ML-DFT (r2SCAN) predicts that AgTa2S4 [P3m1, No. 156] has a K_0 of 63 GPa.